Properties predicted by machine learning (not simulated directly)

| Crystal | Symmetry | Method | Electron band mass [m0] |
|---|---|---|---|
| AgTl2ICl6 | #12 | ML-r²SCAN+rVV10 | 0.59 |